Estimates for ideal, clean interfaces

| crystal | functional | remark | interfacial work of separation [J/m²] |
|---|---|---|---|
| P-3m1 ZrTe2(0001) on Fm-3m Mg2Ge(111) | surrogate r2SCAN+rVV10 | this method failed a lab check: work of separation | 0.64 |
| Fm-3m VH2(110) on R-3m RbDyS2(10-14) | surrogate r2SCAN+rVV10 | this method failed a lab check: work of separation | 1.3 |
| Fd-3m YPt2(100) on Fm-3m LaMg3(110) | surrogate r2SCAN+rVV10 | - | 2.66 |
| tetragonal Ir₃Si(001)/cubic KBr(100) | surrogate r2SCAN+rVV10 | this method failed a lab check: work of separation | 0.57 |
| tetragonal ZnSnP₂(101)/tetragonal ScPO₄(100) | surrogate r2SCAN+rVV10 | - | 0.43 |
| orthorhombic PtGe(011)/CdSb-type ZnAs(001) | surrogate r2SCAN+rVV10 | this method failed a lab check: work of separation | 1.33 |
| cubic YH₂(111)/cubic TiIr₃(111) | surrogate r2SCAN+rVV10 | - | 2.9 |
| tetragonal Zr₂Ni(101)/fcc Rh(100) | surrogate r2SCAN+rVV10 | - | 5.33 |
| rhombohedral LaAlO₃(112̄0)/orthorhombic GaO₂H(100) | surrogate r2SCAN+rVV10 | - | 1.74 |
| L12 NbRh₃(110)/orthorhombic Na₂PtO₂(001) | surrogate r2SCAN+rVV10 | this method failed a lab check: work of separation | 1.28 |
| α-W(110)/rhombohedral CuAlO₂(011̄2) | surrogate r2SCAN+rVV10 | this method failed a lab check: work of separation | 2.14 |
| orthorhombic NiSi(001)/tetragonal MnGa(001) | surrogate r2SCAN+rVV10 | - | 3.66 |